{"formula": "titanium dioxide (101) [I41/amd]/rhombohedral copper aluminum oxide (01-12) interface", "xc": "ML-r2SCAN+rVV10 with HSE06 band edges", "valence-band edge of TiO2 above that of CuAlO2 [eV]": -2.45}
{"formula": "Ba3Al3Bi5Pt3", "sg": "P-3m1", "case": "neutral vacancy on the Al sublattice, in the aluminum-rich limit", "xc": "ML-DFT (r2SCAN)", "defect formation enthalpy ΔHf [eV]": 1.42}
{"formula": "NdVCoNi2", "sg": "R3", "xc": "ML-DFT (r2SCAN)", "plasma frequency [eV]": 1.91}
{"formula": "MgNi6Al3", "sg": "P21/m", "case": "(31-1) surface", "xc": "ML-DFT (r2SCAN)", "work function [eV]": 4.64}
{"formula": "La3CuSnSe7", "sg": "P21", "case": "at a temperature of 300 K", "xc": "ML-r2SCAN+rVV10", "lattice thermal conductivity κl in the absence of isotopic disorder [W m⁻¹ K⁻¹]": 1.04}
{"formula": "ordered Mg0.25Cd0.25Zn0.5Se", "sg": "I-42m", "case": "Pd replacing Mg", "xc": "ML-r2SCAN+rVV10 with HSE06 band edges", "remark": "further charges may be stable", "acceptor ionization energy (0/-) [eV]": 1.67}
{"formula": "germanium(111) covered by potassium", "xc": "ML-DFT (r2SCAN)", "interfacial energy [J m⁻²]": -0.02}
{"formula": "MgCaCu2O4", "sg": "I4/mmm", "xc": "ML-DFT (r2SCAN)", "effective mass (holes) [m_0]": 0.56}